These calculated values have been blurred a little, so none is exact

formula & symmetry & case & method & E(+2/-2) - E$_{VBM}$ [eV] \\
\hline
monoclinic HfO2 & P21/c & Al on Hf's site next to N on O's site & approximate HSE06 & 2.57 \\